Rough figures, taken from calculations and perturbed at random

Q: What does approximate HSE06 give for Ti at a site normally held by Hf as a nearest neighbour of Ca occupying one Hf site in m-HfO2?
A: The complex binding energy, Ca_Hf(-2) + Ti_Hf(-1) → Ca_Hf–Ti_Hf(-3) is 0.03 eV.

Q: What does approximate r2SCAN give for Fe on interstitial sites carrying total charge +3 in Hf0.5Zr0.5O2 in hafnia's polar orthorhombic form, with Hf and Zr in alternate (001) planes (unpaired electrons: 1) (remark: If the spin changes on the way, to 3 unpaired electrons, the barrier in r2SCAN in the smaller cell could be as low as 2.37 eV; If the spin changes on the way, to 5 unpaired electrons, the barrier in r2SCAN could be as low as 2.23 eV; If the spin changes on the way, to 5 unpaired electrons, the barrier in HSE06 could be as low as 2.06 eV)?
A: The activation energy for migration (along [1 0 0]) is 3.92 eV.

Task: estimate the approximate HSE06 result for Zr on Sc's site next to a vacancy of O in cubic Sc2O3 (Ia-3).
Answer: thermodynamic charge transition level (+2/+1) from the valence band 3.28 eV

Task: estimate the approximate HSE06 result for a silicon atom occupying a gallium site beside sulfur replacing a nitrogen atom in hexagonal GaN.
Answer: binding energy at E_F = the conduction band's bottom -0.64 eV

Task: estimate the approximate HSE06 result for a complex of Mo occupying one In site and one Al atom in place of a host In atom at nearest-neighbour separation in c-In2O3.
Answer: binding energy (positive if they attract) (Al_In(0) + Mo_In(+3) → Al_In–Mo_In(+3)) 0.25 eV

Q: What does approximate HSE06 give for a complex of a carbon atom occupying a nitrogen site and sulfur in place of one nitrogen atom in BN (F-43m)?
A: The +1/0 thermodynamic level (from VBM) is 0.36 eV.

Q: What does approximate HSE06 give for Al on Ga's site next to Li on Zn's site in InGaZnO4 (P2/m) (an ordered alloy)?
A: The energy lowering upon pairing, Al_Ga(0) + Li_Zn(0) → Al_Ga–Li_Zn(0) is -0.5 eV.

Q: What does approximate r2SCAN give for mobile interstitial Ca carrying total charge +2 in β-Si3N4?
A: The migration barrier (along [0 0 1]) is 0.14 eV.

Task: estimate the approximate HSE06 result for the Sn_Si-Fe_i pair in diamond cubic Si (Fd-3m).
Answer: association energy for Sn_Si(0) + Fe_i(0) → Sn_Si–Fe_i(0) 0.12 eV

Task: estimate the approximate r2SCAN result for Sn_int with charge +4 in Y2O3 (bixbyite).
Answer: migration barrier (in all three dimensions) 2.11 eV

Q: What does approximate HSE06 give for substitutional C on the P site as a nearest neighbour of a single P atom replacing In in cubic InP (F-43m)?
A: The ε(0/-1) referenced to the valence band edge is 1.63 eV.

Task: estimate the approximate HSE06 result for K occupying one Sn site immediately neighbouring the K_Sn substitutional defect in litharge-type SnO.
Answer: binding energy (positive if they attract) (between neutral defects) -0.04 eV

Q: What does approximate HSE06 give for the 1NN complex of substitutional N on the C site with a single As atom replacing C in diamond (C)?
A: The location of ε(+2/+1) above the valence band edge is 2.73 eV.

Q: What does approximate HSE06 give for substitutional C on the Si site with S on the O sublattice as its nearest neighbour in α-quartz SiO2 (remark: C_Si–S_O can rearrange into a lower defect)?
A: The thermodynamic charge transition level (+1/0) from the valence band is 2.18 eV.

Task: estimate the approximate HSE06 result for the La interstitial in charge state +3 in GaSb (F-43m) (zinc-blende).
Answer: migration barrier (in all three dimensions) 2.13 eV

Q: What does approximate r2SCAN give for Se substituting P and migrating via a P vacancy in charge state -2 in GaP (zinc-blende)?
A: The migration enthalpy (in all three dimensions) is 3.05 eV.

Task: estimate the approximate r²SCAN result for vanadium migration by the interstitial mechanism in Al2O3 (C2/m) (θ-phase, charge +3, unpaired electrons: 2).
Answer: migration barrier (along [0 1 0]) 0.29 eV

Task: estimate the approximate HSE06 result for an extra, interstitial C atom paired with a F interstitial in 4H-SiC.
Answer: -2/-3 charge-state transition energy above the VBM 2.94 eV

Task: estimate the approximate HSE06 result for the Si_Zn substitutional defect directly beside a vacant Zn site in wurtzite ZnO.
Answer: association energy for Si_Zn(+2) + v_Zn(-1) → Si_Zn–v_Zn(+1) 1.68 eV

Task: estimate the approximate r2SCAN result for Te substituting As and migrating via a As vacancy carrying total charge +2 in AlAs (F-43m) (zinc-blende) (remark: The guest and the vacancy have formal charges of one sign, so they may repel, and be kept together only by the definition).
Answer: migration barrier (in all three dimensions) 2.76 eV

Task: estimate the approximate HSE06 result for Y in place of one Al atom beside C at a N site in wurtzite AlN.
Answer: E(0/-1) − E_VBM 2.63 eV

Q: What does approximate HSE06 give for Ti occupying one Mg site and the O monovacancy side by side in rock-salt MgO?
A: The fixed-charge binding energy for Ti_Mg(+1) + v_O(0) → Ti_Mg–v_O(+1) is -0.23 eV.

Q: What does approximate HSE06 give for substitutional Ca on the La site immediately neighbouring a vacancy left by a missing Al atom in rhombohedral LaAlO3 (remark: the host may rearrange around Ca_La–v_Al(+1); a lower state of Ca_La–v_Al(+1) may be missing; the host may rearrange around Ca_La–v_Al(0))?
A: The (+1/0) level measured from the valence band maximum is 0.68 eV.

Q: What does approximate HSE06 give for a complex of S substituting for O and a single H interstitial at nearest-neighbour separation in β-Ga2O3?
A: The energy gain upon S_O(+2) + H_i(+1) → S_O–H_i(+3) is -0.66 eV.

Task: estimate the approximate HSE06 result for the Ge vacancy beside a V_Ge vacancy in zinc-blende SiGe (an ordered alloy) (remark: v_Ge–v_Ge(0) can rearrange into a lower defect; v_Ge(0) can rearrange into a lower defect).
Answer: binding energy for E_F pinned at the valence band's top 1.22 eV

Task: estimate the approximate HSE06 result for Al on Zr's site next to N on O's site in monoclinic ZrO2 (remark: the host may rearrange around Al_Zr–N_O(0)).
Answer: (0/-2) level measured from the valence band maximum 1.99 eV

Task: estimate the approximate r2SCAN result for the Mg_Ni–V_Ni complex in NiSi2 (fluorite-type) (remark: In r2SCAN the search met a form with two or more host atoms on other elements' sites, 2.6 eV under the path's top; The r2SCAN search in 96 sites also met a path whose top is at only about 3.5 eV).
Answer: migration enthalpy (in all three dimensions) 4.04 eV

Q: What does approximate r2SCAN give for mobile interstitial Ru [+2] in zinc-blende CdTe (unpaired electrons: 4) (remark: The search reached its limit of time before it had tried every likely hop, so a lower path is likelier than usual)?
A: The long-range migration barrier (in all three dimensions) is 0.58 eV.

Task: estimate the approximate r2SCAN result for migration of interstitial Al in GaAs (F-43m) (zinc-blende, charge +3).
Answer: diffusion barrier (in all three dimensions) 0.81 eV